Surrogate-model predictions

- InGaZnO4 (space group P2/m), Fe on In's site next to N on O's site, an ordered alloy: ML-predicted HSE06 (remark: shallow levels aren't counted) location of ε(0/-1) above the valence band edge 2.25 eV
- 4H-SiC, Ba on the C sublattice adjacent to the O-on-C substitution: estimated HSE06 (remark: shallow levels aren't counted) location of ε(0/-2) above the valence band edge 2.77 eV
- rhombohedral LaAlO3, nearest-neighbour configuration of the B-on-Al substitution and a single Y atom replacing La: ML-predicted HSE06 (remark: shallow levels aren't counted) E(+2/+1) − E_VBM 0.27 eV
- monoclinic HfO2, O interstitial beside a Cu_i interstitial: ML-predicted HSE06 (remark: shallow levels aren't counted) transition level above valence band (+3/+2) 0.64 eV
- wurtzite ZnO (space group P63mc), C replacing a Zn atom next to a Na interstitial: ML-HSE06 (remark: shallow levels aren't counted) (+3/+1) level measured from the valence band maximum 1.71 eV
- rutile GeO2, substitutional Na on the Ge sublattice paired with a Sc atom occupying a Ge site: estimated HSE06 (remark: shallow levels aren't counted) location of ε(-3/-4) above the valence band edge 2.43 eV
- 2H-WS2 (space group P63/mmc), Mn_W-Sn_W complex: ML-predicted HSE06 (remark: shallow levels aren't counted) 0/-1 charge-state transition energy above the VBM 0.2 eV
- cubic Y2O3 (space group Ia-3), complex of Ge at an Y site and S on the O site: surrogate HSE06 (remark: shallow levels aren't counted) +5/+3 level relative to the VBM 0.73 eV
- Hf0.5Zr0.5O2 in hafnia's polar orthorhombic form, with Hf and Zr in alternate (001) planes, Sc_Hf-Si_Zr pair: ML-estimated HSE06 (remark: shallow levels aren't counted) -2/-3 thermodynamic level (from VBM) 5.23 eV
- diamond, Be_C-Be_C pair: estimated HSE06 (remark: shallow levels aren't counted) transition level above valence band (0/-1) 1.9 eV
- β-Ga2O3 (space group C2/m), complex of Mo substituting for Ga and substitutional S on the O sublattice: ML-HSE06 (remark: shallow levels aren't counted) (+1/0) level measured from the valence band maximum 3.06 eV
- periclase (MgO), La occupying one Mg site and the Al_Mg substitutional defect on neighbouring sites: estimated HSE06 (remark: shallow levels aren't counted) E(+1/0) − E_VBM 6.3 eV
- wurtzite AlN, K at an interstitial site with the V_Al defect as its nearest neighbour: ML-estimated HSE06 (remark: shallow levels aren't counted) ε(0/-1) − E_V 1.85 eV
- monoclinic ZrO2, empty Zr lattice site and a vacant O site on neighbouring sites: estimated HSE06 (remark: shallow levels aren't counted) ε(+2/+1) − E_V 1.17 eV
- wurtzite GaN (space group P63mc), Be_Ga-Mn_i complex: ML-HSE06 (remark: shallow levels aren't counted) +1/0 level relative to the VBM 2.21 eV
- α-Al2O3 (space group R-3c), F on O's site next to interstitial O: ML-HSE06 (remark: shallow levels aren't counted) transition level above valence band (-1/-3) 8.06 eV
- ZrSiO4 (space group I41/amd), F_O-Nb_Zr complex: estimated HSE06 (remark: shallow levels aren't counted) energy of the -1/-2 transition above the valence band top 6 eV
- zinc-blende GaAs, complex of O replacing an As atom and an extra, interstitial Fe atom: ML-estimated HSE06 (remark: shallow levels aren't counted) transition level above valence band (0/-1) 1.04 eV
- beta-Si3N4 (space group P63/m), complex of the As-on-N substitution and the N monovacancy at nearest-neighbour separation: estimated HSE06 (remark: shallow levels aren't counted) position of the -2/-3 level above the VBM 5.28 eV
- 2H-WSe2 (space group P63/mmc), Zr substituting for W with the Ta_W substitutional defect as its nearest neighbour: ML-estimated HSE06 (remark: shallow levels aren't counted) ε(-1/-2) above the valence band maximum 0.61 eV
- SiGe, ordered as zinc blende (the real alloy is random), complex of N substituting for Si and an extra O atom between lattice sites at nearest-neighbour separation: ML-HSE06 (remark: shallow levels aren't counted) position of the +1/0 level above the VBM 0.35 eV
- α-BeO, Be vacancy adjacent to substitutional Ge on the Be site: surrogate HSE06 (remark: shallow levels aren't counted) transition level above valence band (-2/-4) 9.07 eV
- ZnTe (space group F-43m), substitutional In on the Zn sublattice beside Al on the Zn site: ML-estimated HSE06 (remark: shallow levels aren't counted) +2/0 charge-state transition energy above the VBM 2.24 eV
- α-quartz SiO2 (space group P3221), interstitial F immediately neighbouring a vacancy left by a missing Si atom: estimated HSE06 (remark: shallow levels aren't counted) transition level above valence band (+1/0) 1.54 eV